| crystal | symmetry | functional | result |
|---|---|---|---|
| Ni3CuCr4 | Im-3m | ML-r²SCAN | shear modulus 79 GPa |
| Fe4GePo | Cm | ML-r²SCAN | bulk modulus 61 GPa |